1. hexagonal Hf₅Ge₄ in P6₃/mcm, hexagonal: ML-r²SCAN rms Fermi velocity 4.5 ×10⁵ m/s
2. rhombohedral Sr₇La₄Ge₆ in R3m, rhombohedral: ML-r²SCAN rms Fermi velocity 1.7 ×10⁵ m/s